Properties predicted by machine learning:

When C₈H₁₂CaN₂O₈ (space group P2₁/c) is calculated with ML-r2SCAN+rVV10, the estimated direct band gap with SOC is 4.8 eV.

We ran ML-r2SCAN on TaNb14Si (space group P4/mmm) and found that its ρ_calc is 8.9 g/cm^3.

We ran ML-r2SCAN on the niobium palladium germanide NbPdGe (space group P6̄2m) and found that its elastic tensor component C33 is 252 GPa.

When the Ti-Fe-W compound Ti₆FeW₂ (space group P6̄2m) is calculated with ML-r2SCAN, the Young's modulus of elasticity is 125 GPa.

We ran ML-r2SCAN on FeGeN₂ (space group P2₁/m) and found that its luminous transmittance T_lum for a 10 nm thin film is 53 %.

When the Ba-Ga-Sn compound Ba₄GaSn (space group P1̄) is calculated with ML-r2SCAN, the lowest bare plasma energy over all polarisations is 0.9 eV.

We ran ML-r2SCAN on HgIn2S4 (space group Aea2) (at 300 K) and found that its isochoric volumetric heat capacity is 1.5 MJ/(m³ K).

When Ga₂MoO₁₀Se₂ (space group P1̄) is calculated with ML-r2SCAN, the intensity of the strongest infrared line is 2005 km/mol.

We ran ML-HSE06 on LiBe2BS4 (space group Pmc21) and found that its ρ_calc is 2.3 g/cm^3.

We ran ML-r2SCAN on the Y-Co-Pd compound YCo₃Pd₂ (space group C2/m) and found that its maximum plasma frequency is 3.9 eV.

When O₈PPb₄Sc (space group P1̄) is calculated with ML-r2SCAN+rVV10, the E_form (SOC) is -2.0 eV/atom.

When BaAu11Pt (space group C2/m) is calculated with ML-r2SCAN, the real part of the dielectric constant at a wavelength of 633 nm is -7.

When NaNH₂ (sodium amide) (space group P2₁/m) is calculated with ML-r2SCAN+rVV10, the density-of-states mass of conduction electrons is 0.5 m₀.

When Al₁₁Ca₂SiW₄Zn₃ (space group R3m) is calculated with ML-r2SCAN, the reflectivity (550 nm) is 50 %.

When IrAu3Si4 (space group P4/mmm) is calculated with ML-r2SCAN, the elastic tensor component C13 is 109 GPa.

When ordered NaGa₀.₅Al₀.₅O₂ (space group P2/m) is calculated with ML-r2SCAN, the elastic tensor component C13 is 57 GPa.